# Output of a DFT surrogate for real and hypothetical materials

Sr2CaWO6 (space group P21/c), (10-2) surface, from the bulk band edges; ML-r2SCAN; ionization potential (IP) 5.21 eV
ZnRu2P12 (space group C2/c), (20-1) surface, from the bulk band edges; ML-HSE06; ionization potential (IP) 5.42 eV
Sb9VO25 (space group I-4), (112) surface, from the bulk band edges; ML-HSE06; ionization potential (IP) 9.24 eV
(1 0 1)-oriented tetragonal InLa₅S₈ surface (space group I4̄), from the bulk band edges; ML-r2SCAN; ionization potential (IP) 4.48 eV
RbHg(CO3)F (space group P-62m), (10-10) surface, from the bulk band edges; ML-HSE06; ionization potential (IP) 7.04 eV
(011̄2)-oriented rhombohedral CaGeF₆ surface (space group R3̄), from the bulk band edges; ML-HSE06; ionization potential (IP) 11.43 eV
MgMnFeO4 (space group P-1), (100) surface, from the bulk band edges; ML-r2SCAN+U; ionization potential (IP) 5.15 eV
(0001)-oriented trigonal W₃Si₂O₁₃ surface (space group P31m), from the bulk band edges; ML-HSE06; ionization potential (IP) 10.09 eV
(1 0 0)-oriented monoclinic ZrGaLaO₅ surface (space group C2/c), from the bulk band edges; ML-HSE06; ionization potential (IP) 7.10 eV
Ca2Be3Zn5Si10N20 (space group P-1), (010) surface, from the bulk band edges; ML-HSE06; ionization potential (IP) 5.91 eV
(0 0 1)-oriented tetragonal W₃MgCa₂Se₂O₁₆ surface (space group I4̄), from the bulk band edges; ML-HSE06; ionization potential (IP) 8.89 eV
(0 0 1)-oriented tetragonal Cd₂TlI₅ surface (space group I4/mcm), from the bulk band edges; ML-r2SCAN+rVV10; ionization potential (IP) 5.82 eV